K2SrSi10O22 (P21/m) | ML-r2SCANh | high-frequency dielectric constant: 2.32
orthorhombic Fe2S3 (iron sesquisulfide) (Cmcm, no. 63) | ML-r2SCAN+U and HSE06 | high-frequency dielectric constant: 11.1
triclinic Al3InGe2Sb3As (P-1, no. 2) | ML-HSE06 | high-frequency dielectric constant: 11.8
U2V4O9 (P321) | ML-HSE06, on the structure from r2SCAN+U | high-frequency dielectric constant: 7.56